# Machine-learning estimates for possibly hypothetical materials (not first-principles results)

compound; functional; remark; electron barrier [eV]
Im-3m Mo(110) on P63mc CdS(0001)B, fit 2; ML-r²SCAN+rVV10 with HSE06 band edges; this method failed a lab check; 0.29
Lu–3C-SiC(100) interface; ML-r²SCAN with HSE06 band edges; this method failed a lab check; 0.36